Surrogate-model predictions for possibly hypothetical materials (not simulated directly)

At the ML-r2SCAN+U+rVV10 shifted to the HSE06 gap level, C₂₂H₃₄SiN₂O₂₀Mg (P-1, #2) shows a birefringence at 589 nm of 0.38.